# Approximate values from a learned model for real and hypothetical materials (not first-principles results)

| Formula | Symmetry | Theory | Energy separation to the next valence band of the same spin [eV] |
|---|---|---|---|
| Ba3NbIr2N9 | P2, monoclinic | ML-r²SCAN+U | 0.010 |
| MgNp2O2(BO3) | Pbam | ML-r²SCAN+U | 0.003 |
| Cs2NpI5F | I4mm, tetragonal | ML-r²SCAN+rVV10 | 0.010 |
| Sr16Ti6IrTaO32 | P-1, triclinic | ML-DFT (r2SCAN) | 0.016 |
| Rb2Ir3Te4 | Fmmm, orthorhombic | ML-DFT (r2SCAN) | 0.171 |
| MgMn3Co2P4O18 | P61 | ML-r²SCAN+U | 0.005 |
| Rb2NaRuF6 | C2/m, monoclinic | ML-DFT (r2SCAN) | 0.007 |
| CaCr(CO3)2 | P-1 | ML-r²SCAN+U | 1.093 |
| EuLuCuTe3 | Cmcm | ML-DFT (r2SCAN) | 0.000 |
| Ca2MnTiO6 | P21/c, monoclinic | ML-r²SCAN+U | 0.000 |
| NiAlF5 | C2/c, monoclinic | ML-r²SCAN+U | 0.032 |
| GeVMoO6 | P42nm, tetragonal | ML-r²SCAN+U | 0.014 |
| La3VSnS7 | P1, triclinic | ML-DFT (r2SCAN) | 0.068 |
| Ni(PO3)2 | P-1, triclinic | ML-r²SCAN+rVV10 | 0.016 |
| SrLaMnSnO6 | P1, triclinic | ML-r²SCAN+U | 0.624 |
| Cr6O5F7 | P1, triclinic | ML-r²SCAN+U | 0.167 |
| ordered MnHf0.5Ti0.5O3 | R3, rhombohedral | ML-r²SCAN+U | 0.002 |
| ZnGdScO4 | C2/c | ML-r²SCAN+U | 0.028 |
| Ni3Sn2Ti(PO4)6 | P1, triclinic | ML-r²SCAN+U | 0.093 |
| KCuPS4 | C2, monoclinic | ML-DFT (r2SCAN) | 0.102 |
| Mn11Sc(PO4)12 | Pm, monoclinic | ML-r²SCAN+U | 0.066 |
| Ge2VO2(BO3) | Pbam | ML-r²SCAN+U | 0.007 |
| MnSnInF6 | P-31c, trigonal | ML-r²SCAN+U | 0.162 |
| Rb4Sr6Mn3Te11 | Pnma, orthorhombic | ML-r²SCAN+rVV10 | 0.000 |